Estimates from a network trained on simulations for materials that may not exist (not first-principles results)

## Cd3AsTe2 [Cmc21], (001) surface
ML-r²SCAN results
workfunction: 5.4 eV

## (NH4)2SiF6 [P42/m, #84]
ML-r²SCAN results
bulk elastic modulus: 27 GPa

## Th4Sb4TePd28Se7 [Pm]
ML-HSE results
estimated VBM–CBM gap: 0.0 eV

## In0.625Ga0.375As0.5625P0.4375/InGaP (In fraction 0.8125) interface, strained to AlSb (001)
ML-HSE06 with spin–orbit coupling results
remark: this method failed a lab check
hole barrier from In0.625Ga0.375As0.5625P0.4375 into In0.8125Ga0.1875P: 0.2 eV

## CaSc2 [Amm2, #38], Sc_i diffusion, path: the easiest
ML-r2SCAN on a learned potential's paths results
activation barrier for hopping: 0.4 eV

## cubic GaP (110)/tetragonal HfO2 (001) interface
ML-r2SCAN+rVV10 with HSE06 band edges results
hole barrier from GaP into HfO2: 3.6 eV

## RhTe2 [P-3m1, #164], (0001) face
ML-rev-vdW-DF2 results
specific surface energy: 0.4 J/m2

## AlN (000-1) covered by ZrSi
ML-r²SCAN results
interfacial energy γ: 2.3 J/m2

## non-crystalline gallium-arsenic-selenium (21 at.% Ga, 18 at.% As and 61 at.% Se)
an ML model of a learned potential results
density: 4.5 g/cm^3

## PtTe contact to ZrS3 monolayer
ML-r2SCAN+rVV10 with HSE06 band edges results
remark: this method failed a lab check
electron injection barrier: 0.3 eV

## non-crystalline Si34.4Sc1.4O50.7N13.5
ML-r²SCAN results
remark: a learned potential made the glass
estimated energy gap including band tails: 3.6 eV

## Pb6AcO7I [Cmcm, #63]
ML-HSE results
estimated VBM–CBM gap: 2.8 eV

## InAsP (P fraction 0.25)/In0.875Ga0.125As0.6875Sb0.3125 interface, strained to AlSb (001)
ML-HSE06 with spin–orbit coupling results
remark: this method failed a lab check
hole barrier from InAs0.75P0.25 into In0.875Ga0.125As0.6875Sb0.3125: -0.3 eV

## Ta(Te) alloy at 500 K
ML-r²SCAN results
grain boundary segregation free energy: -1.0 eV

## Fm-3m Au(110) on Pnma WO3(100)
ML-r2SCAN+rVV10 with HSE06 band edges results
remark: this method failed a lab check
electron injection barrier: 0.0 eV

## non-crystalline Al26.6Mg11.2Si3.7O58.5
an ML model of a learned potential results
density: 2.8 g/cm^3

## ε′-Mg54Ag17
ML-r²SCAN results
plasma frequency ωp: 4.7 eV

## P-62m Pt2Ge(10-11) on Amm2 La4O4Se3(100)
ML-r2SCAN+rVV10 with HSE06 band edges results
remark: this method failed a lab check
electron injection barrier: 1.0 eV

## GaGeH3CO3 [R-3, #148], v_H center
ML-r2SCAN with HSE06 band edges results
remark: further charges may be stable
E(1+/0) - E_VBM: 2.5 eV

## non-crystalline Zn39.4Ga5.4Mg3.9O51.3
ML-r2SCAN+rVV10 results
remark: a learned potential made the glass
elastic modulus (E): 91 GPa

## LaZr2Bi5S13 [P212121, #19]
ML-r2SCAN+rVV10 and HSE06 results
ion-clamped dielectric constant: 9

## In0.5Ga0.5As/Hg0.125Cd0.3125Mg0.5625S on InP(001)
ML-HSE06 with spin–orbit coupling results
remark: this method failed a lab check
hole barrier from In0.5Ga0.5As into Hg0.125Cd0.3125Mg0.5625S: 1.6 eV

## CsCl-type NdHg (100)/rhombohedral CuGaO2 (01-12) interface
ML-r2SCAN+rVV10 results
remark: this method failed a lab check
work of separation W_sep: 2.2 J/m2

## cubic CdSe (111)A/monoclinic Ba2ZnO3 (001) interface
ML-r2SCAN+rVV10 with HSE06 band edges results
hole barrier from CdSe into Ba2ZnO3: 1.0 eV

## Nb3C2HS [P-3m1], (0001) surface
ML-r²SCAN results
workfunction: 6.0 eV

## ZnB2O4 [Pnma]
ML-r²SCAN results
ΔHf: -2.3 eV/atom

## GaP (110) covered by TaPd3
ML-r2SCAN with HSE06 band edges results
remark: this method failed a lab check
electron injection barrier: 1.2 eV

## Sr(N3)2 [Fddd, #70], v_N center
ML-DD-RSH-CAM results
remark: further charges may be stable
E(1+/0) - E_VBM: 4.9 eV

## K0.5Na0.5TaO3/BaGeO3 interface, strained to BaZr0.25Ti0.75O3 (001)
an ML model of a dielectric-dependent hybrid with spin–orbit coupling results
remark: this method failed a lab check
electron barrier from K0.5Na0.5TaO3 into BaGeO3: -1.9 eV

## non-crystalline hafnium-arsenic-antimony-tellurium (33 at.% Hf, 10 at.% As, 15 at.% Sb and 42 at.% Te)
ML-r2SCAN+rVV10 results
remark: a learned potential made the glass
elastic modulus (E): 42 GPa

## Y2Se2(SiN2) [P-3m1], (0001) surface, from the bulk band edges
ML-HSE results
ionization potential: 6.9 eV

## NiAl (110) contact to HfSe2 monolayer
ML-r2SCAN+rVV10 with HSE06 band edges results
remark: this method failed a lab check
electron injection barrier: 0.2 eV